Ca₂N/monolayer MoSe₂; ML-r2SCAN+rVV10 with HSE06 band edges (remark: this method failed a lab check); φBn 0.53 eV
CuPt gate on amorphous ZrO₂; ML-DFT-r2SCAN (remark: a learned potential made the glass); rigid work of separation 1.57 J m⁻²
monoclinic Na₆Ta₈Nb₄O₃₃ [P2₁, No. 4]; ML-DFT-HSE06; high-frequency dielectric constant 4.35
orthorhombic V₁₂AuSi₃ [Pmmm, No. 47]; ML-DFT-r2SCAN; predicted band gap 0.00 eV
tetragonal BaAg₂ZnGa [I-4m2, No. 119]; ML-DFT-r2SCAN; Drude plasma frequency 4.73 eV
gold containing dissolved arsenic at 600 kelvin; ML-DFT-r2SCAN; grain boundary segregation free energy -0.39 eV
monoclinic Na₅Li₅Zn₄O₉ [P2₁/c, No. 14]; ML-DFT-r2SCAN; hole eff. mass 3.8 mₑ
K3(CO3)F [R-3c], Nd on K's site; ML-DD-RSH-CAM (remark: further charges may be stable; 4f levels left out); acceptor ionization energy (0/1-) 8.33 eV
orthorhombic Zn₂Ge [Cmcm, No. 63]; ML-DFT-r2SCAN; Drude plasma frequency 7.61 eV
orthorhombic Mg₈In₃SiPd₄ [Pnma, No. 62]; ML-DFT-r2SCAN; ρ(300 K) 19.1 micro-ohm cm
orthorhombic Cs₅Gd₂Ni₃O₉ [Cmcm, No. 63]; ML-r2SCAN+U and PBEsol+U; static dielectric constant κ 12.9
YGa₂(10-11)/Sr₃V₂O₈(01-12) stack; ML-r2SCAN+rVV10 (remark: this method failed a lab check); work of separation per unit area 0.98 J m⁻²
tetragonal Sc₂Ti₃Sb₄Te₁₅ [P-42₁m, No. 113]; ML-r2SCAN+rVV10; predicted band gap 0.27 eV
tetragonal AgCuSO₄ [I-4, No. 82]; ML-r2SCAN+rVV10, without spin-orbit coupling, over all directions; average electron effective mass 0.54 mₑ
amorphous Si₀.₆Ba₀.₄O₁.₆ in contact with 4H-SiC; ML-r2SCAN with hybrid band edges (remark: a learned potential made the glass; this method failed a lab check); conduction band offset (Si₀.₆Ba₀.₄O₁.₆ relative to 4H-SiC) 1.75 eV
tetragonal Ag₂MgTiS₄ [I-4, No. 82]; ML-DFT-r2SCAN; shear modulus 12.4 GPa
Gd3Si5 on BeTe(001); ML-r2SCAN with HSE06 band edges (remark: this method failed a lab check; 4f levels left out); φBn 1.64 eV
tetragonal ZnAl₂TeN₄ [I-42m, No. 121]; ML-DFT-r2SCAN; static dielectric constant κ 13.0
monolayer SnS on Zn(0001); ML-r2SCAN+rVV10; unrelaxed W_sep 0.54 J m⁻²
LaSb(100)/PtSe₂(0001) stack; ML-r2SCAN+rVV10 (remark: this method failed a lab check); work of separation per unit area 0.58 J m⁻²
rhombohedral Ni₄SnW₂S₁₂ [R-3, No. 148], temperature: 300; ML-DFT-r2SCAN; average lattice thermal conductivity κL at 300 K without isotope scattering (Boltzmann transport equation, r2SCAN) 6.5 W/m·K
monoclinic Na₄ScSbO₆ [C2, No. 5], at 300 K; ML-DFT-r2SCAN; lattice contribution to thermal conductivity in the isotopically pure limit 5.4 W/m·K
tetragonal Ca₂Rh₇InAs₃ [I-4m2, No. 119]; ML-DFT-r2SCAN; shear modulus 56 GPa
triclinic AgH₁₄C₉N₁₁ [P1, No. 1]; ML-r2SCAN+rVV10; shear modulus 5.9 GPa